These notes report only estimates from a machine-learned model of what the named methods would give, not calculations or measurements. Some random noise has been added.

The complex binding energy for neutral defects (isolated defects minus complex) that estimated HSE06 assigns to the complex formed by an As vacancy defect and Ni replacing Ga in GaAs (gallium arsenide) is 1.17 eV.
We report the estimated HSE06 complex binding energy (neutral defects, energy released on pairing) for Te on O's site next to interstitial Ag in theta-Al2O3 (C2/m) as -0.5 eV.
Estimated HSE06 puts the binding energy (energy cost of separating the pair) for neutral defects for the nickel-tungsten pair (Ni_i–W_i) in rhombohedral LAO (R-3c, rhombohedral) at about 1.0 eV.
Estimated HSE06 puts the binding energy Eb for neutral defects (energy cost of separating the pair) for a pair made of a Zr-for-In substitution and a Ti interstitial defect in InP at 0.6 eV.
In estimated HSE06, the pair binding energy for neutral pair from neutral constituents (positive means attraction) associated with vanadium on B's site next to interstitial Ag in h-BN (P63/mmc) is 1.8 eV.
The estimated HSE06 binding energy (positive if they attract) (between neutral defects) for Al on Si's site next to Cd on Si's site in α-quartz SiO2 (P3221) is 0.47 eV.
The estimated HSE06 pairing energy (positive = bound) for neutral pair from neutral constituents for Ni in an interstitial position complexed with a F-on-Sb substitution in gallium antimonide is 2.0 eV.
This section concerns the Au_Zn–V_Zn complex in zinc-blende ZnS, whose complex binding energy (neutral pair from neutral constituents, energy released on pairing) in estimated HSE06 is 0.01 eV.
For calcium-site lanthanum neighboring calcium-site germanium (LaCa–GeCa) in fluorite CaF2, the estimated HSE06 Eb (neutral pair from neutral constituents, energy released on pairing) is about 1.4 eV.
The estimated HSE06 value of the binding energy (positive if they attract) (between neutral defects) for a vacancy of Ce next to interstitial Ru in ceria (CeO2) (Fm-3m) is 5.5 eV.
Turning to As on C's site next to Cl on C's site in 3C-SiC (F-43m), the estimated HSE06 E_bind (energy released on pairing) for neutral defects amounts to 0.56 eV.
Within the estimated HSE06 approximation, the complex binding energy (neutral defects, > 0 is attractive) for a Se-on-As substitution adjacent to a H interstitial defect in zinc-blende GaAs (F-43m) takes the value 0.3 eV.
We consider Pt(i)-Cl(i) in alpha-alumina (R-3c), for which the estimated HSE06 binding energy (positive if they attract) (between neutral defects) is 5.59 eV.
If estimated HSE06 is used for one nitrogen atom in place of a host S atom next to tellurium at a site normally held by S in 1L-WS2, the resulting pair binding energy (energy of the isolated neutral defects minus that of the neutral pair) is 1.16 eV.
Modelling a Si–O defect pair (Si$_{\mathrm{O}}$–O$_{\mathrm{i}}$) in C-type Sc$_2$O$_3$ with estimated HSE06, one finds that the E$_b$ for neutral pair from neutral constituents (isolated defects minus complex) is 4.31 eV.
The estimated HSE06 functional places the binding energy E_b (neutral defects, isolated defects minus complex) for As on O's site next to H on O's site in cubic Sc2O3 (Ia-3) at about 0.04 eV.
When 1L-MoSe2 containing substitutional oxygen on the Se site and a single zinc atom replacing Mo as nearest neighbours is treated with estimated HSE06, the pairing energy (isolated neutral defects minus neutral pair, positive if bound) is about 0.24 eV.
